Source of all values: a machine-learned model estimating the named method's output, not calculations or measurements. Some random noise has been added.

Property: interface segregation energy (referenced to the dopant inside the semiconductor, negative if the best interface site attracts it); system: the Se_Si substitutional defect sitting between the Al film and the Si(110) surface (remark: an idealized interface); ML-estimated r2SCAN value: -2.5 eV.
The ML-estimated r2SCAN result for the segregation energy (dopant energy at the best interface site minus that inside the semiconductor) of Ti2AlN on Si(001) with the Mo interstitial at the interface (remark: an idealized interface) is -2.41 eV.
The interfacial dopant segregation energy that ML-estimated r2SCAN assigns to a single Mg atom replacing Si at the plane of contact between Er (hcp) and Si(111) (remark: an idealized interface) is about -2.1 eV.
Entry for interstitial Au at the CrGe/Si(111) interface (remark: an idealized interface): ML-estimated r2SCAN dopant segregation energy (best interface site relative to the semiconductor interior, negative if the interface is preferred) = -1.5 eV.
If ML-estimated r2SCAN is used for the TiIr/Si(001) heterointerface hosting one Mn atom in an interstitial position (remark: an idealized interface), the resulting segregation energy (negative when the best interface site is more stable than a site inside the semiconductor) is -2.5 eV.
When a substitutional B atom placed at the HfOs-on-Si(110) interface (remark: an idealized interface) is treated with ML-estimated r2SCAN, the interface segregation energy (lowest-energy interface site minus semiconductor bulk site) is -0.8 eV.
The bulk-to-interface segregation energy for the Fe_i defect where amorphous In0.8Nb0.2O1.7 meets Si(001) (remark: an idealized interface; a learned potential made the glass), according to ML-estimated r2SCAN, is -0.66 eV.
Checked the ML-estimated r2SCAN segregation energy (energy change on moving the dopant from inside the semiconductor to its most stable interface site) for an interstitial B atom at the boundary between Si(110) and a film of LaIr2 (relaxed from COD 2310884) (remark: an idealized interface) and got -3.6 eV.
In ML-estimated r2SCAN, the interface segregation energy associated with the W/SiGe(001) interface with a single vanadium interstitial (remark: an idealized interface) is -2.5 eV.
According to ML-estimated r2SCAN, the best-site segregation energy (interface minus semiconductor interior) for the Mn interstitial at the boundary between Ge(001) and a film of ErSi (remark: an idealized interface) equals about -2.6 eV.
The ML-estimated r2SCAN prediction for the segregation energy of interstitial Au at the junction of ZrSi2 (C49) and Si(110) (remark: an idealized interface) is -2.8 eV.
If you need the segregation energy (energy change on moving the dopant from inside the semiconductor to its most stable interface site) for ZrC on Si(110) with B at a site normally held by Si at the interface (remark: an idealized interface), ML-estimated r2SCAN gives -0.9 eV.
The ML-estimated r2SCAN value of the segregation energy per dopant atom for the TiAl3/Si(111) heterointerface hosting one Ag atom in an interstitial position (remark: an idealized interface) is about -2.76 eV.
System: Al on the Si sublattice at the SiGe(110) face beneath a layer of Pt (remark: an idealized interface); functional: ML-estimated r2SCAN; bulk-to-interface segregation energy: -0.94 eV.
Turning to WSi2 on SiGe(110) with Sc at an interstitial site at the interface (remark: an idealized interface), the ML-estimated r2SCAN segregation energy (final minus initial energy as the dopant leaves the semiconductor interior for the best interface site) amounts to -2.5 eV.
The ML-estimated r2SCAN number for the segregation energy per atom (most stable interface position minus a position inside the semiconductor) of an interface between MoNi4 (relaxed from COD 1523776) and Si(111) containing an interstitial W atom (remark: an idealized interface) is -3.5 eV.
